Estimated by a model fitted to DFT

[ML-predicted r2SCAN+rVV10] cubic YNiBi (110) covered by cubic HoMg (100) (remark: this method failed a lab check: work of separation): ideal work of separation (W_sep) = 2.09 J m-2
[ML-predicted r2SCAN+rVV10] orthorhombic Sr2Sn (001) covered by cubic palladium (100) (remark: this method failed a lab check: work of separation): ideal work of separation (W_sep) = 2.78 J m-2